Estimates, from a fitted model

ML-estimated atomic volume [Å³ per atom]:
PrV$_{2}$H$_{7}$O$_{7}$: 8.86
ZrTi$_{0.7}$O$_{0.3}$: 17.95
TmHMoO$_{5}$: 11.97
Tb$_{2}$Al$_{6}$Cr$_{4}$Ag: 17.08
YSn$_{2}$Ir$_{3}$: 18.77
Cs$_{2}$VH$_{6}$O$_{10}$: 13.68
Rb$_{2}$Na$_{2}$Sm$_{4}$Ta$_{2}$O$_{13}$: 15.41
Rb$_{2}$B$_{2}$S$_{7}$: 23.6
BaRuF$_{6}$ (space group R$\bar{3}$): 14.40
Zn$_{6}$H$_{4}$O$_{4}$N$_{4}$S: 11.62
Ce$_{3}$Pt$_{23}$B$_{11}$: 14.03
MgMn$_{4}$Al$_{8}$: 14.85
H$_{4}$SBr$_{2}$N$_{6}$O$_{2}$: 13.68
ZnH$_{4}$OSeN: 11.75
TmNiW$_{2}$O$_{8}$: 11.44
Ni0.2Co1.8ScSbO6: 10.94
K$_{2}$Be$_{2}$Zn$_{3}$F$_{12}$: 13.08
CdBiH5N2O4: 11.01
Nd$_{6}$Si$_{3}$MoO$_{18}$: 13.42
Mg$_{3}$YbRu$_{2}$O$_{9}$: 10.73
DyRuTi$_{2}$: 18.70
Sr$_{7}$Zn$_{2}$Ag$_{3}$Sb$_{7}$: 29.6
ZnCu$_{2}$F$_{6}$: 11.53
Cs2Sr4Si4SeO16: 15.63
CdH$_{4}$Cu$_{3}$SeBrN$_{3}$: 13.55
TeSc$_{2}$S$_{6}$: 21.9
VP13 (space group Fm-3c): 19.13
Ru$_{2}$NO$_{4}$: 10.97
LiFe: 13.86
C$_{9}$SeVNF$_{5}$: 14.00
Rb$_{2}$Ag$_{9}$H$_{2}$Se$_{2}$F$_{2}$ (space group P$\bar{1}$): 19.37
NaCu$_{2}$P$_{3}$W$_{2}$O$_{14}$: 12.80